1. Ca3AlN3 (P21/c), C_N, growth conditions giving the lowest defect formation energy: ML-r2SCAN with HSE06 band edges (remark: further charges may be stable) formation energy with Fermi level at valence band top (charge +1) 1.59 eV